Approximate values from a learned model for materials that may not exist (not simulated directly):

melt-quenched amorphous Zn₀.₅₇In₀.₃₆Mg₀.₀₇O₁.₁₈ was studied in ML-r²SCAN+rVV10 (remark: a learned potential made the glass), where its density equals 6.00 g/cm³.